Output of a DFT surrogate for real and hypothetical materials.

[ML-r2SCAN] orthorhombic YZr₅Pd₆ (space group Cmmm): imaginary part of the interband dielectric function at 1.25 eV = 19.9
[ML-r²SCAN+rVV10] amorphous zirconium hafnium silicon oxide (Hf/(Zr+Hf+Si) = 0.27, Si/(Zr+Hf+Si) = 0.22) (remark: a learned potential made the glass): average number of nearest neighbors per cation = 5.87
[ML-r2SCAN] Ti2CoZn2PdAl2 (space group P-4m2): plasma frequency along the direction where it is highest = 2.34 eV
[ML-r2SCAN] Co6CuSi (space group P4/mmm): density = 8.52 g/cm3
[ML-HSE06] monoclinic BiBrO₂ (space group P2₁/m): reflectance R (hν < Eg) = 0.157
[ML-r2SCAN] monoclinic Zn₂SnGeP₄ (space group P2/c), evaluated at temperature T = 300 K: percentage contribution of four-phonon processes to the scattering of heat-carrying phonons = 9.7
[ML-r2SCAN] orthorhombic MnPt₂Cu₅ (space group Pbam): stiffness coefficient c12 = 149 GPa
[ML-r2SCAN] rhombohedral ReIr₃Pd₂Pt₆ (space group R3̄m): ρλ product along the best axis = 5.95 ×10⁻¹⁶ Ω m²